Surrogate-model predictions

| Formula | Space group | Case | Functional | Result |
|---|---|---|---|---|
| Ge | Fd-3m | interstitial iron diffusion, diamond-cubic, charge +2 | ML-predicted r2SCAN | energy barrier for diffusion (excluding formation) 0.42 eV |
| BeO | P63mc | migration of interstitial C, wurtzite, charge +4 | ML-r2SCAN | diffusion barrier 2.65 eV |
| rutile TiO2 | - | Ti-site Be with an adjacent Ti vacancy in the -6 charge state | ML-predicted r2SCAN | rate-limiting migration barrier 1.45 eV |
| AlAs | F-43m | interstitial Ge diffusion, zinc-blende, charge +4 | estimated r2SCAN | diffusion barrier 1.97 eV |
| CaF2 | - | Mo_Ca + V_Ca complex in charge state -2, fluorite-type | ML-r2SCAN | kinetic barrier to long-range diffusion 2.34 eV |
| C | - | +3 state of the interstitial Fe atom, diamond-cubic | surrogate r2SCAN | kinetic barrier to long-range diffusion 1.9 eV |
| BAs | F-43m | interstitial Si diffusion, zinc-blende, charge 0 | ML-predicted r2SCAN | hopping barrier for long-range diffusion 1.18 eV |
| ZrN | Fm-3m | Si hopping via vacancies, rock-salt, on N's site, paired with a vacancy of N | surrogate r2SCAN | migration energy 4.18 eV |
| Ga2O3 | C2/m | vacancy-assisted P on Ga sites (with V_Ga), q = -3, β-phase | ML-predicted r2SCAN | energy barrier for diffusion (excluding formation) 3.38 eV |
| zinc-blende CdTe | - | P in interstitial configuration [-1] | ML-estimated r2SCAN | migration energy 0.71 eV |
| GaSb | F-43m | Sn on Ga moving with a neighbouring V_Ga [0], zinc-blende | ML-r2SCAN | kinetic barrier to long-range diffusion 1.68 eV |
| quartz-type GeO2 | - | +3 state of diffusing P interstitials | ML-estimated HSE06 | activation energy for migration 1.71 eV |
| GaN | P63mc | migration of interstitial Cr, wurtzite, charge +1 | surrogate r2SCAN | rate-limiting migration barrier 1.33 eV |
| SiC | - | mobile interstitial Ni, q = +1, 3C | ML-HSE06 | migration barrier 1.68 eV |
| InGaAs2 | P-4m2 | W on interstitial sites in the +1 charge state, ordered zinc-blende | surrogate HSE06 | migration barrier 0.89 eV |
| Al2O3 | - | +3 state of P_int, corundum | estimated r2SCAN | migration barrier 2.81 eV |